These calculated values have been blurred a little, so none is exact

4H-SiC, nearest-neighbor pair of substitutional Ge on the Si sublattice and F in place of one C atom / approximate HSE06 / binding energy (positive if they attract) (F_C(+3) + Ge_Si(0) → F_C–Ge_Si(+3)) 0.56 eV
hexagonal La2O3 (P-3m1), nearest-neighbor pair of an oxygen vacancy and the lanthanum vacancy / approximate HSE06 (remark: the host may rearrange around v_La–v_O(0); the host may rearrange around v_La(0)) / E_B (neutral) 5.71 eV
CuAu-I ordered InGaAs2 (P-4m2), Sn_In-Sn_In pair, an ordered alloy / approximate HSE06 (remark: Sn_In–Sn_In(+2) can rearrange into a lower defect) / binding energy (positive if they attract) (between neutral defects) -0.44 eV
InGaZnO4 (P2/m), one Si atom in place of a host Ga atom next to Mg at a site normally held by Zn, an ordered alloy / approximate HSE06 / binding energy (positive if they attract) (Mg_Zn(0) + Si_Ga(+1) → Mg_Zn–Si_Ga(+1)) 0.13 eV
α-quartz SiO2 (P3221), Sn at a site normally held by Si next to Zr occupying one Si site / approximate HSE06 / binding energy (positive if they attract) (Sn_Si(0) + Zr_Si(0) → Sn_Si–Zr_Si(0)) -0.2 eV
HfZrO4 (Pc), La_Hf substitution next to the oxygen vacancy, an ordered alloy / approximate HSE06 / fixed-charge binding energy for La_Hf(-1) + v_O(-2) → La_Hf–v_O(-3) -0.05 eV
β-Ga2O3 (C2/m), substitutional Al on the Ga sublattice next to Si at a Ga site / approximate HSE06 / energy released by the reaction Al_Ga(0) + Si_Ga(+1) → Al_Ga–Si_Ga(+1) -0.06 eV
B1 MgO, substitutional B on the Mg sublattice paired with Ga on the Mg site / approximate HSE06 / binding energy with pair and constituents neutral 1.62 eV
c-Si, Ga on Si's site next to interstitial F / approximate HSE06 / fixed-charge binding energy (q = 0) 0.87 eV
cubic Y2O3, interstitial hydrogen beside fluorine replacing an oxygen atom / approximate HSE06 / binding energy (positive if they attract) (F_O(-1) + H_i(-1) → F_O–H_i(-2)) 0.23 eV
litharge-type SnO, substitutional F on the O sublattice paired with Na replacing a Sn atom / approximate HSE06 / complex binding energy, F_O(+1) + Na_Sn(-1) → F_O–Na_Sn(0) 0.13 eV
diamond-cubic Ge (Fd-3m), F_i-O_i pair / approximate HSE06 / binding energy (positive if they attract) (Fermi level at the conduction band's bottom) 0.24 eV
monoclinic HfO2, Ta substituting for Hf and one Ca atom in place of a host Hf atom on neighbouring sites / approximate HSE06 (remark: the host may rearrange around Ca_Hf–Ta_Hf(+1); the host may rearrange around Ca_Hf(0)) / binding energy for E_F pinned at the host's own trapped hole's level 0.01 eV
bulk hexagonal BN, O at a site normally held by N with a single O atom replacing N as its nearest neighbour / approximate HSE06 (remark: the host may rearrange around O_N–O_N(-2)) / binding energy of the -2 complex 3.03 eV
monoclinic ZrO2, nearest-neighbour configuration of Sr at a site normally held by Zr and Ca substituting for Zr / approximate HSE06 (remark: the host may rearrange around Ca_Zr–Sr_Zr(0); the host may rearrange around Ca_Zr(0); the host may rearrange around Sr_Zr(0)) / binding energy (positive if they attract) (between neutral defects) 1.16 eV
bulk 2H-MoS2, C occupying one S site directly beside the S monovacancy / approximate HSE06 / binding energy of the complex formed via C_S(-1) + v_S(0) → C_S–v_S(-1) 0.68 eV
wurtzite AlN, gallium substituting for aluminum paired with a silicon atom occupying an aluminum site / approximate HSE06 / complex binding energy for total charge +1 0.01 eV
β-Si3N4 (P63/m), extra H atom between lattice sites as a nearest neighbour of a vacancy on the Si sublattice / approximate HSE06 (remark: the host may rearrange around v_Si–H_i(+1); v_Si can rearrange into a lower defect) / fixed-charge binding energy for v_Si(0) + H_i(+1) → v_Si–H_i(+1) 1.72 eV
rhombohedral LaAlO3, Mg_Al-Sr_La pair / approximate HSE06 / association energy for Mg_Al(0) + Sr_La(0) → Mg_Al–Sr_La(0) 0.41 eV
zinc-blende ZnS (F-43m), nearest-neighbour configuration of a vacancy left by a missing S atom and a vacancy on the S sublattice / approximate HSE06 / fixed-charge binding energy (q = +4) -1.43 eV
2H-WS2 (P63/mmc), complex of a nitrogen atom occupying a sulfur site and niobium in place of one tungsten atom / approximate HSE06 / pair binding energy (N_S(-1) + Nb_W(-1) → N_S–Nb_W(-2)) -1.01 eV
ZB GaAs, V_Ga vacancy beside indium at a gallium site / approximate HSE06 (remark: In_Ga–v_Ga can rearrange into a lower defect; v_Ga can rearrange into a lower defect) / neutral complex dissociation energy 0.15 eV
C (Fd-3m), As_C-Sn_C complex / approximate HSE06 (remark: As_C–Sn_C(+1) may not be converged) / binding energy (Fermi level at mid-gap) -2.79 eV
α-Al2O3, O at an interstitial site and Hf on the Al sublattice side by side / approximate HSE06 / complex binding energy for total charge -1 2.34 eV